Surrogate-model predictions

crystal; symmetry; case; functional; result
bixbyite In2O3; Ia-3; W at the In position neighboring Mo at the In position; ML-predicted DFT-HSE06; binding energy (positive if they attract) (between neutral defects) -0.29 eV
2H-MoS2; P63/mmc; O interstitial defect neighboring a Li interstitial defect; ML-DFT-HSE06; binding energy (positive if they attract) (Fermi level at mid-gap) 0.2 eV
zincite (ZnO); -; H interstitial defect neighboring a Be interstitial defect; estimated DFT-HSE06; binding energy (positive if they attract) (Be_i(+2) + H_i(+1) → Be_i–H_i(+3)) -0.84 eV
rhombohedral LaAlO3; R-3c; F interstitial defect neighboring In at the Al position; ML-predicted DFT-HSE06; binding energy (positive if they attract) (In_Al(0) + F_i(-1) → In_Al–F_i(-1)) 0.28 eV
cubic GaAs; -; Fe interstitial defect neighboring an As-on-Ga antisite defect; surrogate DFT-HSE06; binding energy (positive if they attract) (As_Ga(+1) + Fe_i(+1) → As_Ga–Fe_i(+2)) 0.07 eV
CuAu-I ordered InGaAs2; P-4m2; Na at the In position neighboring an As-on-Ga antisite defect, modeled as an ordered alloy; ML-predicted DFT-HSE06; binding energy (positive if they attract) (As_Ga(+2) + Na_In(-2) → As_Ga–Na_In(0)) 1.21 eV
monoclinic HfO2; P21/c; Cu interstitial defect neighboring W at the Hf position; surrogate DFT-HSE06; binding energy (positive if they attract) (Fermi level at mid-gap) 0.16 eV
anatase (TiO2); -; Sc at the Ti position neighboring N at the O position; surrogate DFT-HSE06; binding energy (positive if they attract) (N_O(+5) + Sc_Ti(-1) → N_O–Sc_Ti(+4)) 0.58 eV